## SrYMgTaO6 (space group P21)
ML-DFT-r2SCAN results
static dielectric constant: 19

## ZrWO4 (space group No. 12)
ML-DFT-r2SCAN results
shear modulus G: 96 GPa

## CsLaP4O12 (space group No. 4), (100) face, from the bulk band edges
ML-DFT-r2SCAN results
ionization energy: 7.9 eV

## Al0.75Ga0.25As0.4375P0.5625/InP on InP(001)
ML-HSE06 + SOC results
remark: this method failed a lab check
conduction band offset (InP relative to Al0.75Ga0.25As0.4375P0.5625): -0.2 eV

## lead(IV) sulfide (space group No. 14), bismuth on the lead site (Bi(Pb)), defect formation energy minimized over growth conditions
ML-r2SCAN+rVV10 with HSE06 band edges results
remark: further charges may be stable
defect formation energy with EF halfway between the VBM and CBM: 0.3 eV

## Ta6AlIn3Bi2Sb4 (space group P4/mmm)
ML-r2SCAN+rVV10 results
remark: without LO-TO splitting
highest phonon wavenumber at q = 0 (without LO–TO splitting): 288 cm^-1

## a-S44Te26Si23Al7
ML-r2SCAN+rVV10 results
remark: a learned potential made the glass
mass density (ρ): 3.1 g/cc

## RaSn(PO4)2 (space group C2/m), interstitial O
ML-r2SCAN with HSE06 band edges results
remark: further charges may be stable
(0/+) thermodynamic transition level above the valence band edge: 1.8 eV

## P-3m1 ZrTe2(0001) on F-43m ZnSe(111)B, fit 4
ML-r2SCAN+rVV10 with HSE06 band edges results
remark: this method failed a lab check
n-SBH: 2.1 eV

## Cu3Mg5 (space group No. 229)
ML-DFT-r2SCAN results
heat of formation: 0.0 eV per atom

## MgZnSi2As4 (space group No. 1), temperature: 300
ML-DFT-r2SCAN results
average lattice thermal conductivity κL at 300 K without isotope scattering (Boltzmann transport equation, r2SCAN): 15 W m-1 K-1

## amorphous Si51N20P18B11 oxide
ML-r2SCAN+rVV10 results
remark: a learned potential made the glass
mass density (ρ): 2.5 g/cc

## ScPd4Zn4 (space group I4/mmm)
ML-DFT-r2SCAN results
bulk modulus B0: 138 GPa

## Ca2Al5InGa9 (space group R-3m), (01-12) surface
an ML model of the study of adsorption in HSE06 (starting from r2SCAN+rVV10's structures) results
sulfur adsorption energy calculated with the HSE06 hybrid functional: -1.5 eV

## Fe5Si3 on β-Ga2O3(-201)
ML-DFT-r2SCAN results
γ_int: 1.3 J/m²

## a-SiO2-Na2O-Al2O3-B2O3 (molar ratio 61.1:17.4:13.2:8.3)
ML-r2SCAN+rVV10 results
remark: a learned potential made the glass
E-modulus: 54 GPa

## Cu37Nb27Si21La15 metallic glass
ML-DFT-r2SCAN results
remark: a learned potential made the glass
mass density (ρ): 7.1 g/cc

## Sr3PdAs2 (space group Pnma)
ML-r2SCAN+rVV10 results
mh: 0.5 m₀

## Hf3Zr26Fe (space group No. 2)
ML-DFT-r2SCAN results
bulk modulus B0: 93 GPa

## Nd2GeCl2 (space group No. 164)
ML-r2SCAN+rVV10 results
average lattice thermal conductivity κL at 300 K without isotope scattering (Boltzmann transport equation, r2SCAN): 5 W m-1 K-1

## C32H30S2 (space group No. 2), lithium interstitial defect (Li(i))
ML-r2SCAN+rVV10 with HSE06 band edges results
remark: further charges may be stable
(0/+) thermodynamic transition level above the valence band edge: 2.3 eV

## NaZn2InTe4 (space group I-42m)
ML-r2SCAN+rVV10 results
heat of formation: -0.6 eV per atom

## AuAl4 (space group No. 68), Au–Al antisite pair, charge: 0
ML-DFT-r2SCAN results
energy cost of swapping two nearby atoms: 0.6 eV

## Sc2GaO4 (space group R3m)
ML-DFT-HSE06 results
estimated VBM–CBM gap: 3.5 eV

## Al3Sc(111)/N-terminated Ta2N(0001)
ML-r2SCAN+rVV10 results
remark: this method failed a lab check
separation work: 2.6 J/m²

## maricite-type AgMgVO4, fluorine on the oxygen site (F(O))
ML-DFT-HSE06 results
remark: further charges may be stable
(0/+) thermodynamic transition level above the valence band edge: 2.3 eV

## gallium monoxide (space group No. 61), (001) face, from the bulk band edges
ML-DFT-r2SCAN results
ionization energy: 6.2 eV

## Co43Fe38B19 metallic glass
ML-DFT-r2SCAN results
remark: a learned potential made the glass
mass density (ρ): 7.9 g/cc

## BaZrxTi1−xO3 (x = 0.5)/KxNa1−xTaO3 (x = 0.5) interface, pseudomorphic on BiAl0.25Sc0.75O3(001)
an ML model of a dielectric-dependent hybrid + SOC results
remark: this method failed a lab check
conduction band offset (K0.5Na0.5TaO3 relative to BaZr0.5Ti0.5O3): -0.3 eV

## SrHfAsN (space group No. 129)
ML-DFT-r2SCAN results
plasma frequency ωp: 1.3 eV

## 4M-yttrium fluoroselenide, (100) face, from the bulk band edges
ML-DFT-HSE06 results
ionization energy: 6.2 eV

## Rh4NiGa11 (space group No. 10)
ML-DFT-r2SCAN results
plasma frequency ωp: 3.9 eV